Estimates for ideal, clean interfaces

surrogate r2SCAN+rVV10 gives Cmcm YGe(010) on Pnma NiGe(101) a W_sep of 2.6 J/m^2.
surrogate r2SCAN+rVV10 gives rhombohedral PtCoO2(0001)/hexagonal InN(0001)A (remark: this method failed a lab check: work of separation) a W_sep of 3.9 J/m^2.
surrogate r2SCAN+rVV10 gives a film of K(110) on TaSi2(10−11) (remark: this method has passed no lab check, and failed one on pairs that react) a W_sep of 1 J/m^2.
surrogate r2SCAN+rVV10 gives a film of Zr(0001) on V-terminated V2AlC(0001) (remark: this method has passed no lab check, and failed one on pairs that react) a W_sep of 4.4 J/m^2.
surrogate r2SCAN+rVV10 gives Cmcm YSi(010) on Pnma MoGe2(001) a W_sep of 2.3 J/m^2.
surrogate r2SCAN+rVV10 gives hexagonal Zr5Al3C(0001)/TiSi2(010) [Fddd] a W_sep of 3.8 J/m^2.
surrogate r2SCAN+rVV10 gives P4/mmm Sr2Nb5O9(001) on R-3m RbDyO2(0001) (remark: this method failed a lab check: work of separation) a W_sep of 0.4 J/m^2.
surrogate r2SCAN+rVV10 gives orthorhombic ZrSi2(010)/cubic LuMg(111) a W_sep of 3.2 J/m^2.
surrogate r2SCAN+rVV10 predicts that Cmcm Zr3AlN(001) on Cccm SrGa2Te4(010) (remark: this method failed a lab check: work of separation) has a W_sep of 1.5 J/m^2.
surrogate r2SCAN+rVV10 gives I4/mmm Ca4As2O(001) on P-6m2 GaSe(0001) a W_sep of 0.4 J/m^2.
surrogate r2SCAN+rVV10 predicts that hexagonal MoS2(0001)/monoclinic Te2O5(100) has a W_sep of 0.5 J/m^2.
surrogate r2SCAN+rVV10 gives Pnma CoB(110) on P42/nmc HfO2(100) (remark: this method failed a lab check: work of separation) a W_sep of 2 J/m^2.
surrogate r2SCAN+rVV10 predicts that tetragonal In(101)/orthorhombic DyCl3(010) (remark: this method failed a lab check: work of separation) has a W_sep of 0.4 J/m^2.
surrogate r2SCAN+rVV10 predicts that R-3m HgIn(01-12) on I4/mmm TiGa3(112) has a W_sep of 1.4 J/m^2.
surrogate r2SCAN+rVV10 gives a film of Ta(110) on NiGe(210) (remark: this method has passed no lab check, and failed one on pairs that react) a W_sep of 3.6 J/m^2.
surrogate r2SCAN+rVV10 predicts that cubic Ag(110)/tetragonal Sn(110) has a W_sep of 1.8 J/m^2.
surrogate r2SCAN+rVV10 gives tetragonal RuO2(100)/tetragonal CuAu(001) a W_sep of 2.3 J/m^2.
surrogate r2SCAN+rVV10 gives cubic SrHg(100)/cubic Na3OCl(100) (remark: this method failed a lab check: work of separation) a W_sep of 0.9 J/m^2.
surrogate r2SCAN+rVV10 predicts that hexagonal Ti3Se4(10-10)/cubic PtAl(110) has a W_sep of 1.9 J/m^2.
surrogate r2SCAN+rVV10 predicts that cubic CdS(100)/cubic NbRuSb(100) has a W_sep of 1.8 J/m^2.
surrogate r2SCAN+rVV10 gives a film of Ti(0001) on ε-TaN-type TaN(11−20) (remark: this method has passed no lab check, and failed one on pairs that react) a W_sep of 4.7 J/m^2.
surrogate r2SCAN+rVV10 predicts that Pm-3n Nb3Au(110) on Fm-3m Mg2Si(110) (remark: this method failed a lab check: work of separation) has a W_sep of 3 J/m^2.
surrogate r2SCAN+rVV10 gives W(100) [Im-3m]/hexagonal GdInO3(10-10) (remark: this method failed a lab check: work of separation) a W_sep of 3.1 J/m^2.
surrogate r2SCAN+rVV10 predicts that P63/m Nb3Se4(10-10) on P-4m2 AlInAs2(100) [zincblende (110)] (remark: this method failed a lab check: work of separation) has a W_sep of 0.9 J/m^2.